Machine-learning estimates for materials that may not exist (not simulated directly):

We ran ML-r²SCAN on LaSbO4 [#15] (remark: without LO-TO splitting) and found that its highest Γ-point phonon frequency is 719 cm⁻¹.

We ran ML-r²SCAN on B4COCl6 [#62] and found that its predicted electronic band gap is 4.43 eV.

When amorphous As81Sr13Sc6 oxide is calculated with an ML model of a learned potential, the mass density is 3.73 g cm⁻³.

When Dy4Sb3AsO12 [#55] is calculated with ML-r2SCAN+U, the bulk elastic modulus is 146 GPa.

When largely disordered Zn3Nb on amorphous HfO2 is calculated with ML-r²SCAN (remark: a learned potential made the glass; this method failed a lab check), the effective work function (EWF) is 3.85 eV.

When Nb12In14Si5Ge3C6 [#44] is calculated with ML-r²SCAN, the plasma energy is 2.62 eV.

When the (001) surface of NaVO2(OH)2 [P21] is calculated with ML-r2SCAN+rVV10, the VBM depth below vacuum is 7.25 eV.

We ran ML-r²SCAN on the Cd–V antisite pair in V5Cd3 [#140] (charge: 0) and found that its antisite pair formation energy (nearby sites) is 0.89 eV.

When CsSmTe4Se4 [#150] is calculated with ML-r²SCAN, the high-frequency dielectric constant ε∞ (r2SCAN) is 8.7.

When the NiSi2 (110)–single-layer SnSe interface is calculated with ML-r2SCAN+rVV10 with HSE06 band edges (remark: this method failed a lab check), the n-type barrier height is 0.92 eV.

We ran ML-r²SCAN on LiLa2Ge6 [#38] and found that its formation enthalpy is -0.54 eV atom⁻¹.

When AuRh3B3 [#62] is calculated with ML-r²SCAN, the predicted electronic band gap is 0.00 eV.

When Zn2GaAs3O11 [#2] is calculated with ML-r2SCAN+U, the modulus of rigidity is 47.7 GPa.

We ran ML-r²SCAN on the (100) surface plane of Ba4As2CO11 [#12] and found that its surface formation energy is 0.57 J/m^2.

We ran ML-r²SCAN on a film of IrTe2 on CdSe (000-1) and found that its energy per unit interface area is 0.59 J/m^2.

When the O(As) defect in BeSiAsP [#24] (in the growth that favours it most) is calculated with ML-r2SCAN with HSE06 band edges (remark: further charges may be stable), the formation energy (EF = Eg/2) is 3.13 eV.